Surrogate-model predictions for possibly hypothetical materials (not simulated directly).

crystal & symmetry & system & functional & remark & result \\
\hline
BeH₄K₂ & No. 62 & point defect Beᵢ & ML-HSE06 & further charges may be stable & transition level above valence band (0/-1) 4.98 eV \\
amorphous Si₀.₄₃La₀.₄₁Al₀.₁₆O₁.₂₄₇N₀.₃₁₂ & - & - & ML-r2SCAN & a learned potential made the glass & formation energy -2.92 eV/atom \\